compound & symmetry & system & functional & remark & result \\
\hline
Al$_3$As$_5$Ba$_3$ & R$\bar{3}$c & substitutional C on the As site (C$_{As}$) & ML-r2SCAN+rVV10 with HSE06 band edges & further charges may be stable & (0/-) acceptor level above the valence band 0.30 eV \\
B$_6$Hf$_4$Li & P$\bar{6}$m2 & neutral Li vacancy (V$_{Li}$), lithium chemical potential at its upper limit & ML-DFT-r2SCAN & - & formation enthalpy 1.19 eV \\